Predictions of a model fitted to DFT for real and hypothetical materials (not simulated directly):

| Compound | Space group | Functional | Result |
|---|---|---|---|
| La3MnPd2Pt4Au6 | Pnma | ML-r2SCAN | mean imaginary part of the interband dielectric function from 800 to 2500 nm 32.0 |
| Li2YAlS4 | I-42m | ML-r²SCAN+rVV10 | elastic constant C66 37.4 GPa |
| intermetallic Ba2Bi6Cu | Fm-3m | ML-r2SCAN | αs (opaque sample) 28.1 % |
| sodium palladium hydride (Na2PdH4) | P4/mmm | ML-r2SCAN | θD (from mean phonon frequency) 1269 K |